README: all listed values are machine-learned estimates of what the stated method would give and should not be cited as calculations or measurements. Some random noise has been added.

This section concerns a single Pt interstitial at the junction of Re and SiGe(001) (remark: an idealized interface), whose energy of segregation (dopant at the optimal interface site minus dopant in the semiconductor) in estimated r2SCAN is -2.8 eV.
For the defect-pair binding energy (all species neutral, positive for attraction) for an extra Zr atom between lattice sites and the Ru_i defect on neighbouring sites in rutile GeO2, the estimated HSE06 value is -0.3 eV.
Question: For the Hf3Ge2 (U3Si2 type)/Ge(110) interface with the N_i defect (remark: an idealized interface), what is the segregation energy (best interface site versus semiconductor bulk, negative values favour pile-up) in estimated r2SCAN? Answer: about -4.27 eV.
For substitutional W on the Ge site immediately neighbouring the Fe_i defect in SiGe, ordered as zinc blende (the real alloy is random), the defect-pair binding energy (all species neutral, positive for attraction) at the estimated HSE06 level of theory is 2.1 eV.
This section concerns P at a site normally held by O next to substitutional B on the Zn site in wurtzite ZnO, whose defect binding energy (pair and separate parts all uncharged, positive means bound) in estimated HSE06 is 1.9 eV.
The estimated r2SCAN+rVV10 functional places the work of adhesion (energy per area to part the interface into relaxed surfaces, leaving the impurity where the energy is lower) for Bi(0001) deposited over H impurities at 1.3e15 cm⁻² on W-ended W2B(001) (CuAl2 structure) (remark: this method has passed no lab check, and failed one on pairs that react) at 1.1 J/m2.
Going by estimated r2SCAN, the work of separation after relaxation for a layer of Pt(111) on a substrate of rock salt-type VN(001) with Zr impurities at 1.3e15 cm⁻² sandwiched between them (remark: not checked against measurements) should be about 2.05 J/m2.
When the nearest-neighbour pair of a single Ti adatom and As at a site normally held by S in monolayer MoS2 is treated with estimated HSE06, the neutral-state binding energy is about 1.5 eV.
Question: For a substitutional Pd atom adjacent to interstitial Ta in germanium, what is the pair stabilization energy (energy saved by combining two neutral defects into a neutral complex) in estimated HSE06? Answer: 2.0 eV.
For the association energy (energy released on pairing, with all species neutral) of a defect pair in SiGe (F-43m) with a single W atom replacing Ge next to Cd occupying one Ge site, estimated HSE06 yields about 0.8 eV.
This section concerns SiGe, ordered as zinc blende (the real alloy is random) in which a vacant Si site has captured a single S interstitial (remark: all defects neutral), whose defect-pair binding energy in estimated HSE06 is about 3.59 eV.
Within estimated r2SCAN, the relaxed work of separation for Ru(0001) on β-silicon nitride-type Si3N4(10-10) with 3.4e14 atoms/cm² of N where the two meet (remark: not checked against measurements) comes to about 1.4 J/m2.
The relaxed film-substrate work of separation for Cu(111) on Ta-ended Ta2N(0001) (ε-Fe2N structure) with N at a coverage of 0.46 ML trapped beneath the film (remark: not checked against measurements), according to estimated r2SCAN, is 1.7 J/m².
Here the segregation energy per atom (most stable interface position minus a position inside the semiconductor) for an extra Pd atom between lattice sites at the interface between RhSn2 (relaxed from COD 1523795) and Si(001) (remark: an idealized interface) is given by estimated r2SCAN as about -1.5 eV.
